| compound | space group | system | functional | remark | result |
|---|---|---|---|---|---|
| MgCdNp2O8 | Cmmm | neutral O vacancy, O-rich | ML-r2SCAN | - | formation energy 3.06 eV |
| KCo2Sb4 | Fmm2 | - | ML-r2SCAN | - | shear modulus 24.3 GPa |
| Pd/c-BN(110) Schottky junction | - | - | ML-r2SCAN with HSE06 band edges | this method failed a lab check | electron barrier 3.10 eV |
| ZnTeO3 | Pbca, #61 | - | ML-r2SCAN+rVV10 | - | bulk modulus 56 GPa |
| Ge2SnS4 | P21/c, #14 | S_Ge, in the growth that favours it most | ML-r2SCAN+rVV10 with HSE06 band edges | further charges may be stable | formation energy with Fermi level in mid gap 1.92 eV |
| AgSc5Nb4O18 | Cm | - | ML-HSE06 with spin-orbit coupling | - | estimated band gap 3.67 eV |
| Sr5GeSi2 | I4/mcm | - | ML-r2SCAN | - | plasma frequency 0.91 eV |
| RbPtTcO6 | P312 | - | ML-r2SCAN | - | hole mass 3.03 m_e |
| amorphous Ge45Si33B22 oxide | - | - | ML-r2SCAN with HSE06's shift | a learned potential made the glass; this method failed a lab check | estimated Tauc gap 5.73 eV |
| CrAl3 | Pm-3m, #221 | Cr–Al antisite pair, charge: 0 | ML-r2SCAN | - | energy to exchange two nearby atoms 1.06 eV |
| In0.625Al0.25Ga0.125As/InAlAs (6.25% In) heterojunction, coherently strained to (110)-oriented GaAs | - | - | ML-HSE06 + SOC | this method failed a lab check | electron barrier from the first layer into the second 0.31 eV |
| Sc3PdGa | Cmcm, #63 | - | ML-r2SCAN | - | plasma frequency 2.86 eV |